A fitted model's guesses (not calculations)

ML-r²SCAN+rVV10 gives the Pd(111)/Mo₂C(110) interface (remark: this method failed a lab check) an interface separation energy of 4.23 J m-2. ML-r²SCAN+rVV10 predicts that the Mg(0001)/CaO(001) interface (remark: this method failed a lab check) has an interface separation energy of 0.54 J m-2. ML-r²SCAN+rVV10 gives Tl(0001) on Mo2N(101) (anti-anatase structure) (remark: this method failed a lab check) an interface separation energy of 1.58 J m-2. ML-r²SCAN+rVV10 gives Cu3Au(111) on B-ended MgB2(0001) (aluminium diboride structure) (remark: this method failed a lab check) an interface separation energy of 3.58 J m-2. ML-r²SCAN+rVV10 gives the Pb(001)/Pt₂Si(101) interface (remark: this method failed a lab check) an interface separation energy of 1.69 J m-2. ML-r²SCAN+rVV10 gives W(110) on Sr-ended SrHfO3(101) (orthorhombic perovskite structure) (remark: this method failed a lab check) an interface separation energy of 1.23 J m-2. ML-r²SCAN+rVV10 predicts that the CuAu(101)/MgF₂(100) interface (remark: this method failed a lab check) has an interface separation energy of 0.34 J m-2. ML-r²SCAN+rVV10 gives the TiN(001)/LaAlO₃(101̄4) interface (remark: this method failed a lab check) an interface separation energy of 1.11 J m-2. ML-r²SCAN+rVV10 predicts that Ir(111) on BiOCl(001) (matlockite structure) (remark: this method failed a lab check) has an interface separation energy of 0.45 J m-2. ML-r²SCAN+rVV10 predicts that the TiAl(101)/Ta-terminated Ta₂N(101̄1) interface (remark: this method failed a lab check) has an interface separation energy of 4.07 J m-2. ML-r²SCAN+rVV10 predicts that the Co(0001)/YAlO₃(010) interface (remark: this method failed a lab check) has an interface separation energy of 2.12 J m-2. ML-r²SCAN+rVV10 gives the La(111)/B-terminated ScB₂(112̄1) interface (remark: this method failed a lab check) an interface separation energy of 3.60 J m-2.